Estimates for ideal, clean interfaces

I4/mcm BaTe2(101) on R-3m BaTiF6(11-20) | ML-estimated r²SCAN+rVV10 | work of separation 0.48 J m⁻²
TiSe2(0001) (P-3m1) on top of BaAg5(10-10) (P6/mmm) | ML-estimated r²SCAN+rVV10 | work of separation 1.33 J m⁻²
Mo2B(101) (I4/mcm) on top of ThN(100) (Fm-3m) | ML-estimated r²SCAN+rVV10 | work of separation 3.27 J m⁻²
CaSnO3(001) (Pnma) on top of ErNiSb(110) (F-43m) | ML-estimated r²SCAN+rVV10 | work of separation 1.97 J m⁻²
CoSn2(110) (I4/mcm) on top of Si(100) (Fd-3m) | ML-estimated r²SCAN+rVV10 (remark: this method failed a lab check: work of separation) | work of separation 2.25 J m⁻²
I4/mmm TiAl3(112) on P63/mmc Os(10-11) | ML-estimated r²SCAN+rVV10 | work of separation 5.56 J m⁻²
PtGe(001) (Pnma) on top of Li2CN2(100) (I4/mmm) | ML-estimated r²SCAN+rVV10 (remark: this method failed a lab check: work of separation) | work of separation 0.66 J m⁻²
P4/mmm TiAl(001) on Fd-3m LiGa(110) | ML-estimated r²SCAN+rVV10 | work of separation 2.82 J m⁻²
Zr5Si3(10-11) (P6_3/mcm) on top of NbTe2(20-1) (C2/m) | ML-estimated r²SCAN+rVV10 | work of separation 1.93 J m⁻²
Li(110) (Im-3m) on top of LiZn(111) (Fd-3m) | ML-estimated r²SCAN+rVV10 | work of separation 1.08 J m⁻²
Sr(111)/orthorhombic perovskite-type NaTaO3(010) | ML-estimated r²SCAN+rVV10 (remark: this method failed a lab check: a work of adhesion's change between two substrates) | work of separation 0.96 J m⁻²
P6/mmm VB2(10-12) on P-3m1 SrZn2As2(0001) | ML-estimated r²SCAN+rVV10 (remark: this method failed a lab check: work of separation) | work of separation 2.08 J m⁻²
Au(110) (Fm-3m) on top of PdHg(101) (P4/mmm) | ML-estimated r²SCAN+rVV10 | work of separation 2.14 J m⁻²
Fm-3m CoSi2(110) on I4/mcm Zr2Ni(110) | ML-estimated r²SCAN+rVV10 | work of separation 4.12 J m⁻²
RbAu(100) (Pm-3m) on top of Al2O3(100) (C2/m) | ML-estimated r²SCAN+rVV10 | work of separation 0.44 J m⁻²
TiSi2(001) (Fddd) on top of ZrRh3(111) (Pm-3m) | ML-estimated r²SCAN+rVV10 | work of separation 4.97 J m⁻²
Pm-3n V3Sn(110) on Fd-3m Si(111) | ML-estimated r²SCAN+rVV10 (remark: this method failed a lab check: work of separation) | work of separation 5.16 J m⁻²
Ta3B2(100) (P4/mbm) on top of YPtSb(110) (F-43m) | ML-estimated r²SCAN+rVV10 (remark: this method failed a lab check: work of separation) | work of separation 2.84 J m⁻²
Mg(0001) (P6_3/mmc) on top of Os(10-11) (P6_3/mmc) | ML-estimated r²SCAN+rVV10 | work of separation 3.48 J m⁻²
NdSb(100) (Fm-3m) on top of Ti2GaN(10-11) (P6_3/mmc) | ML-estimated r²SCAN+rVV10 | work of separation 1.5 J m⁻²
P4/nmm LaCuOS(001) on Fd-3m Ge(110) | ML-estimated r²SCAN+rVV10 | work of separation 1.47 J m⁻²
PtP2(100) (Pa-3) on top of PbBrF(001) (P4/nmm) | ML-estimated r²SCAN+rVV10 | work of separation 0.64 J m⁻²
Sc5Ge3(0001) (P6_3/mcm) on top of Ta2AlC(0001) (P6_3/mmc) | ML-estimated r²SCAN+rVV10 | work of separation 3.76 J m⁻²
TiN(100) (Fm-3m) on top of Nb(100) (Im-3m) | ML-estimated r²SCAN+rVV10 | work of separation 2.81 J m⁻²